Surrogate-model predictions

{"formula": "P (010) (Cmce) deposited on BeSe (110) (F-43m)", "xc": "ML-r2SCAN+rVV10", "work of interfacial separation [J/m2]": 0.24}
{"formula": "W (110) (Pm-3n) deposited on NbSe3 (10-1) (P2_1/m)", "xc": "ML-r2SCAN+rVV10", "work of interfacial separation [J/m2]": 2.45}